Surrogate-model predictions for real and hypothetical materials (not calculations).

With ML-r²SCAN, we obtain for K$_{4}$SnP$_{10}$ (Pnnm, No. 58) (at T = 300 K) a lattice contribution to thermal conductivity in the isotopically pure limit of 0.62 W m-1 K-1.